Task: estimate the ML-r2SCAN+rVV10 and r2SCAN result for ordered Mg0.5Zn0.5Te [Pm].
Answer: largest harvesting figure 0.10 GPa

Task: estimate the ML-r²SCAN result for ZrTeO4 [Cm].
Answer: largest harvesting figure 15.41 GPa

Task: estimate the ML-r²SCAN result for CaIn2TiO6 [R3].
Answer: largest harvesting figure 5.19 GPa

Q: What does ML-r2SCAN+rVV10 and r2SCAN give for SnCdTl2Te4 [I-42m]?
A: The largest harvesting figure is 0.32 GPa.

Q: What does ML-r²SCAN give for RbCuHgSe5 [P212121]?
A: The largest harvesting figure is 0.29 GPa.

Task: estimate the ML-r²SCAN result for ThCa2Si8S20 [I422].
Answer: largest harvesting figure 0.07 GPa

Q: What does ML-r²SCAN give for Sr2BaO3 [Imm2]?
A: The largest harvesting figure is 2.69 GPa.

Q: What does ML-r²SCAN give for AlLa2LiSi2P6 [Cmc21]?
A: The largest harvesting figure is 1.05 GPa.